Crystal & Symmetry & Theory & Result \\
\hline
AsLiSe$_2$ & R$\bar{3}$m & ML-r²SCAN & electronic contribution to the dielectric constant from r2SCAN 15.0 \\
Sb$_2$Ge$_2$O$_7$ & I4/mmm & ML-r²SCAN & Tr(κ$_L$)/3 of the isotopically pure material at 300 K (BTE, r2SCAN functional) 2.96 W m-1 K-1 \\